Formula, Theory, ΔE_v (Sr2Ta2O7 relative to RbGeI3) [eV]
Cmcm Sr2Ta2O7(010) on Pm-3m RbGeI3(100), ML-r2SCAN+rVV10 with HSE06 band edges, -3.0